Predictions of a model fitted to DFT for possibly hypothetical materials (not simulated directly).

Crystal; Symmetry; Case; Method; Remark; Result
CaSrO4; Pbcn; (111) surface; ML-r2SCAN; -; valence band maximum below the vacuum level 4.04 eV
ferroelectric orthorhombic hafnium(IV) oxide; -; Zr at the Hf position (Zr_Hf); ML-HSE06; further charges may be stable; acceptor level (0/-) above Ev 5.65 eV